According to ML-r2SCAN, Bi in contact with InAlP2(001) has an interface energy of 0.7 J/m².
At the ML-r2SCAN level, NiAl in contact with Si(001) shows an interface energy of 1.1 J/m².